A fitted model's guesses for possibly hypothetical materials (not simulated directly).

ML-r²SCAN gives La6Sc2GeP6S (space group I-4m2, no. 119) a resistivity at 300 K of 61 μΩ cm.
ML-r²SCAN gives the zirconium zinc nickel boride ZrZnNiB3 (space group I4/mmm, no. 139) a resistivity at 300 K of 27.6 μΩ cm.